Estimates, from a fitted model

For each compound: ML-estimated band gap [eV]; ML-estimated modulus of compression [GPa]; ML-estimated formation enthalpy [eV/atom]; ML-estimated thermal conductivity κ [W/(m K)]
Y$_{2}$CuGe$_{4}$O$_{12}$ = 3.54, 93, -2.40, 3.78
Zn$_{0.63}$Mn$_{0.37}$S = 3.26, 65, -1.01, 4.09
BaAg$_{2}$SiSe$_{4}$ = 1.79, 42.3, -0.90, 0.469
LaHo$_{3}$Te$_{6}$ = 0.71, 51, -1.61, 0.84
Cs6Ni(WO5)2 = 3.31, 34.6, -2.08, 0.89
Gd$_{0.47}$Bi$_{1.53}$Se$_{3}$ = 0.48, 45.9, -0.71, 0.73
NdMgPO = 2.21, 94, -2.33, 4.32
LiNb0.9Ta0.1O3 = 3.86, 122, -2.80, 3.42
La$_{3}$FO$_{4}$ = 5.40, 115, -3.94, 4.10
CsVPbO4 = 3.14, 26.8, -2.12, 1.07
Mn$_{2.85}$Co$_{0.15}$TeO$_{6}$ = 2.68, 133, -1.79, 3.36
Y3CuSnSe7 = 1.62, 56, -1.47, 0.87
K2Zn3Te4 = 2.52, 24.0, -0.81, 0.96
ScMn$_{0.5}$NbPb$_{1.5}$O$_{6}$ (#221) = 2.36, 128, -2.58, 1.43
CsBr$_{0.04}$Cl$_{0.96}$ (#221) = 8.00, 18.1, -2.31, 0.83
Mn3OsO6 = 1.25, 141, -1.70, 3.19
LiCdAs = 0.60, 52, -0.55, 4.37
Cu$_{0.06}$Ba$_{2.94}$Bi$_{2}$TeO$_{9}$ = 2.20, 103, -2.09, 1.15
NbFe2P12 = 0.24, 141, -0.44, 10.5
Sr$_{1.7}$Ba$_{0.3}$MgB$_{2}$O$_{6}$ = 6.88, 96, -3.14, 2.56
Mn$_{2}$BSbSe$_{5}$ = 1.45, 30.8, -0.48, 1.27
K$_{3}$BAs$_{2}$ = 1.96, 16.5, -0.44, 1.60
FeI$_{1.84}$Br$_{0.16}$ = 4.23, 17.8, -0.43, 1.08
FeTl2AlSe4 = 1.26, 28.6, -0.61, 0.67